Surrogate-model predictions

Calculations on P21/c MoO2(100) on P-31m SrSb2O6(10-11) with ML-r2SCAN+rVV10 (remark: this method failed a lab check: work of separation) yield a work of separation of 2.1 J/m².